Wherever a method is named below, the value is a machine-learned estimate of what it would give, not a calculation or measurement. Some random noise has been added.

Based on surrogate r2SCAN, the interfacial dopant segregation energy for Zn substituting for Si located at the Si(110)/HfMo2 (relaxed from COD 1522747) boundary (remark: an idealized interface) is estimated at about -2.39 eV.
At the surrogate r2SCAN+rVV10 level, the work of separation for Nb(110) on NbO(110) (niobium monoxide structure) with Ti at 0.77 monolayer coverage between them (remark: this method has passed no lab check, and failed one on pairs that react) is 4.16 J/m2.
In this work, the interface segregation energy for Te at a site normally held by Si at the SiGe(001) face beneath a layer of RhSi (remark: an idealized interface) at the surrogate r2SCAN level is about -2.08 eV.
For the work of separation for Ba(110) on N-ended Ti3AlN(001) (antiperovskite structure) with an amount of C equivalent to 2.38 ML where the two meet (remark: not checked against measurements), the surrogate r2SCAN value is 2.6 J/m2.
Estimated solute segregation energy (energy with the dopant at its preferred interface site less that with it in the semiconductor) for a single F interstitial where Tm meets SiGe(001) (remark: an idealized interface) (surrogate r2SCAN): -2.9 eV.
When the TeIn2V complex in Ge (remark: all defects neutral) is treated with surrogate HSE06, the total cluster binding energy is about 4.38 eV.
The predicted bulk-to-interface transfer energy (dopant energy at the best interface site minus that in the semiconductor) for substitutional Mg placed at the Lu-on-SiGe(001) interface (remark: an idealized interface), using surrogate r2SCAN, is -0.5 eV.
Within the surrogate r2SCAN approximation, the work of separation for the Sn(100)-on-rock salt-type TaN(001) interface carrying 9.4e14 atoms/cm² of C (remark: not checked against measurements) takes the value 0.43 J/m².
If surrogate HSE06 is used for the first-neighbour pair formed by P occupying one S site and Cl on the S sublattice in monolayer MoS2, the resulting neutral-pair binding energy is 1.9 eV.
Q: What is the surrogate HSE06 defect-defect binding energy for an interstitial vanadium atom with the vanadium interstitial as its nearest neighbour in zinc-blende InP (remark: all defects neutral)? A: 2.29 eV.
When the Zn_Ge substitutional defect and La on a host lattice site on neighbouring sites in germanium is treated with surrogate HSE06, the binding energy (separated minus paired, all defects neutral) is about 1.4 eV.
The impurity-modified work of separation that surrogate r2SCAN+rVV10 assigns to the Pt(111)-on-Ga-ended Ti2GaC(0001) (211 MAX structure) interface carrying C impurities at 1.2e15 cm⁻² (remark: this method has passed no lab check, and failed one on pairs that react) is about 1.9 J/m².
For the stepwise interstitial binding energy of Cr at an interstitial site attached to the vacancy-centred Bi3V cluster in Ge (remark: all defects neutral), surrogate HSE06 yields 1.2 eV.
